Estimated by a model fitted to DFT

baddeleyite-type HfO2, nearest-neighbor pair of C in place of one O atom and As replacing a Hf atom | ML-HSE06 | pair binding energy for a Fermi level at the host's own trapped hole's level: -0.74 eV
α-quartz SiO2 [P3221], Sn-on-Si substitution and substitutional Ga on the O site side by side | estimated HSE06 (remark: shallow levels aren't counted) | energy of the +2/+1 transition below the conduction band bottom: 5.66 eV
4H-SiC, Cu interstitial with substitutional P on the C site as its nearest neighbour | surrogate HSE06 | binding energy for E_F pinned at the conduction band's bottom: 0.77 eV
Si [Fd-3m], As_Si–V_Si complex carrying total charge +2, diamond-cubic | ML-HSE06 | energy barrier for diffusion (excluding formation): 1.67 eV